crystal & space group & theory & predicted band gap [eV] \\
\hline
BaHfTe₃ & P6₃/mmc, No. 194 & ML-HSE06 & 0.0 \\
Sr₂RhIrO₆ & P2₁/c, No. 14 & ML-HSE06 & 0.6 \\